In place of calculations or measurements, all entries below give a machine-learned model's estimate of what the named method would yield. Some random noise has been added.

For the defect in diamond cubic Si made by adding an extra Sc atom between lattice sites to the Mg2V cluster (remark: all defects neutral), the interstitial trapping energy at the estimated HSE06 level of theory is 2.42 eV.
Entry for an overlayer of Mo(110) on Ni2Si(100) with 11.6 atoms of S per square nanometre at the buried interface (remark: this method has passed no lab check, and failed one on pairs that react): estimated r2SCAN+rVV10 work of separation (relaxed separated slabs minus the joined interface, per unit area, with the impurity on its preferred side) = about 1.5 J/m^2.
For the Au(111)/Mo-terminated Mo2B(001) interface with Cl at an areal density of 11.4 nm^-2 (remark: not checked against measurements), the estimated r2SCAN film-substrate work of separation (including relaxation, with the impurity remaining on the surface where it is more stable) is 0.2 J/m^2.
Result for an interstitial Cu atom where Zr2Si meets Si(111) (remark: an idealized interface), estimated r2SCAN level, segregation energy per atom (most stable interface position minus a position inside the semiconductor): -1.30 eV.
Going by estimated r2SCAN, the energy of segregation (dopant at the optimal interface site minus dopant in the semiconductor) for the Se-on-Si substitution placed at the CuAl (relaxed from COD 9017528)-on-Si(110) interface (remark: an idealized interface) should be about -2.25 eV.
For the binding energy (positive if they attract) (between neutral defects) for a carbon–cobalt defect pair (C_i–Co_i) in gallium arsenide, the estimated HSE06 value is 2.4 eV.
Using estimated r2SCAN, we find that the relaxed work of separation (cost per unit area of detaching the film, with the impurity on the more favourable face) for CuAu(101) on rock salt-type TaN(110) with O at a dose of 1.2e15 cm^-2 between them (remark: not checked against measurements) is about 0.1 J/m^2.
In the case of the Al_i defect placed at the Zr2Si-on-Ge(111) interface (remark: an idealized interface), the interfacial segregation energy from estimated r2SCAN is -3.8 eV.
Estimated dopant segregation energy (positive if the dopant prefers the semiconductor interior to every interface site) for the CoSi2/Si(110) interface with a single Mg atom replacing Si (remark: an idealized interface) (estimated r2SCAN): -2.1 eV.
For Hf at an interstitial site paired with Li at an interstitial site (Hf_i–Li_i) in diamond-cubic Ge (No. 227), the binding energy of the complex (positive if bound) for neutral pair from neutral constituents at the estimated HSE06 level of theory is 0.9 eV.
Entry for the Be<sub>Ge</sub>–Al<sub>i</sub> center in zinc-blende Si<sub>0.5</sub>Ge<sub>0.5</sub> (ordered alloy structure): estimated HSE06 binding energy (positive if they attract) (between neutral defects) = 2.27 eV.
Estimated r2SCAN+rVV10 | Pd(111) on α-cristobalite-type SiO2(101) with 1.1e15 F atoms per square centimetre where the two meet (remark: this method failed a lab check: a work of adhesion's change between two substrates) | relaxed work of separation (impurity left on the energetically preferred surface) | 0.92 J/m^2
We report the estimated HSE06 neutral-state binding energy for one N atom adsorbed on the sheet directly beside a single Al adatom in MoTe2 monolayer as 0.9 eV.
